Machine-learning estimates, not calculations

tetragonal Sn(101) with a tetragonal CoPt(100) overlayer by estimated r²SCAN+rVV10 -> work of separation per unit area 3.1 J m⁻²